Estimated by a model fitted to DFT

[ML-HSE06] fluorite CeO2, Nb on Ce's site next to Sc on Ce's site (remark: shallow levels aren't counted): charge transition level (0/-1) below the conduction band minimum = 0.28 eV
[ML-estimated HSE06] wurtzite AlN, substitutional Y on the Al site and interstitial Be side by side (remark: shallow levels aren't counted): +2/0 thermodynamic level below the CBM = 1.76 eV
[surrogate HSE06] HfZrO4 [Pc], In at a Hf site paired with a Be atom at an interstitial site, an ordered alloy (remark: shallow levels aren't counted): E_C − ε(+2/+1) = 5.25 eV
[ML-estimated HSE] theta-Al2O3 [C2/m], Ga on Al's site next to interstitial vanadium (V, which isn't a vacancy) (remark: shallow levels aren't counted): (0/−1) CTL below the CBM = 0.49 eV
[ML-predicted HSE06] polar orthorhombic HfO2, nearest-neighbor pair of W in place of one Hf atom and Cd replacing a Hf atom (remark: shallow levels aren't counted): E_C − ε(-1/-2) = 2.2 eV
[estimated HSE06] 2H-MoS2 [P63/mmc], Al_Mo substitution next to Ga at a S site (remark: shallow levels aren't counted): charge transition level (0/-1) below the conduction band minimum = 0.99 eV
[estimated HSE06] wurtzite ZnO, F on the O sublattice as a nearest neighbour of substitutional Zn on the O site (remark: shallow levels aren't counted): E_C − ε(+2/+1) = 1.04 eV
[ML-predicted HSE06] wurtzite GaN, La occupying one Ga site paired with In on the Ga sublattice at nearest-neighbour distance (remark: shallow levels aren't counted): charge transition level (+1/0) below the conduction band minimum = 2.99 eV
[surrogate HSE06] InGaZnO4 [P2/m], extra, interstitial Fe atom paired with interstitial O, an ordered alloy (remark: shallow levels aren't counted): E_C − ε(+1/0) = 0.85 eV